Estimates, from a fitted model

Pb<sub>0.4</sub>Ca<sub>0.075</sub>Co<sub>0.225</sub>Sr<sub>0.3</sub>MoO<sub>4</sub>'s room-temperature ML-estimated band gap E_g is 1.40 eV.
CuO<sub>4</sub>C<sub>3</sub>N<sub>2</sub>Cl<sub>3</sub>'s room-temperature ML-estimated volume per atom is 16.3 Å³/atom.
Y3B20's room-temperature ML-estimated electrical resistivity is 44 μΩ·cm.
Be2Al3Sb3Te12S2's room-temperature ML-estimated band gap E_g is 0.88 eV.
I4/mmm BaNi<sub>2</sub>F<sub>6</sub>'s room-temperature ML-estimated elastic stiffness c_11 is 120 GPa.
BaCuSeH's room-temperature ML-estimated photoemission threshold is 4.2 electronvolts.
CuP2O4's room-temperature ML-estimated elastic constant C44 is 10.4 GPa.